Learned estimates of DFT results for possibly hypothetical materials.

MgAl2GeN4 (I-42m), Cr on Mg's site by ML-r2SCAN with HSE06 band edges (remark: further charges may be stable) → transition level above valence band (0/-1) 4.28 eV
zircon (O₄SiZr), aluminum-for-silicon substitution (Al(Si)) by ML-r2SCAN with HSE06 band edges (remark: further charges may be stable) → transition level above valence band (0/-1) 0.96 eV
Ag₂GeHgSe₄ (I4̄), germanium vacancy (V(Ge)) by ML-r2SCAN with HSE06 band edges (remark: further charges may be stable) → transition level above valence band (0/-1) 0.74 eV
CuGaLa₂S₅ (Pnma), magnesium-for-gallium substitution (Mg(Ga)) by ML-r2SCAN+rVV10 with HSE06 band edges (remark: further charges may be stable) → transition level above valence band (0/-1) 0.13 eV
Ge3SiO8 (P3221), Al on Ge's site by ML-r2SCAN with HSE06 band edges (remark: further charges may be stable) → transition level above valence band (0/-1) 2.22 eV
GeO₈Pb₂Ti (P4₂/m), aluminum-for-germanium substitution (Al(Ge)) by ML-r2SCAN with HSE06 band edges (remark: further charges may be stable) → transition level above valence band (0/-1) 0.58 eV
As₄Fe (C222₁), aluminum-for-arsenic substitution (Al(As)) by ML-hybrid DFT (HSE06) (remark: further charges may be stable) → transition level above valence band (0/-1) 0.59 eV
HfZrO4 (Cmmm), N on O's site by ML-hybrid DFT (HSE06) (remark: further charges may be stable) → transition level above valence band (0/-1) 1.75 eV
orthorhombic La₂O₅Ti, fluorine-for-oxygen substitution (F(O)) by ML-hybrid DFT (HSE06) (remark: further charges may be stable) → transition level above valence band (0/-1) 4.76 eV
C₆H₈N₂O₃ (P1̄), carbon antisite on the oxygen site (C(O)) by ML-r2SCAN with HSE06 band edges (remark: further charges may be stable) → transition level above valence band (0/-1) 2.87 eV
Sc₃Se₆Y (P2₁/m), nitrogen-for-selenium substitution (N(Se)) by ML-r2SCAN with HSE06 band edges (remark: further charges may be stable) → transition level above valence band (0/-1) 0.02 eV
B₂CaO₆Si (R3̄), oxygen vacancy (V(O)) by ML-DD-RSH-CAM (remark: further charges may be stable) → transition level above valence band (0/-1) 8.35 eV
Li₂SbScSe₄ (P2/m), lithium vacancy (V(Li)) by ML-r2SCAN with HSE06 band edges (remark: further charges may be stable) → transition level above valence band (0/-1) 0.00 eV
O₄WZn (P2/c), niobium-for-tungsten substitution (Nb(W)) by ML-r2SCAN with HSE06 band edges (remark: further charges may be stable) → transition level above valence band (0/-1) 0.86 eV
Ba₂O₄Zr (I4/mmm), platinum-for-zirconium substitution (Pt(Zr)) by ML-r2SCAN with HSE06 band edges (remark: further charges may be stable) → transition level above valence band (0/-1) 2.78 eV
AsCu₂O₇P (Cm), arsenic antisite on the copper site (As(Cu)) by ML-r2SCAN with HSE06 band edges (remark: further charges may be stable) → transition level above valence band (0/-1) 3.23 eV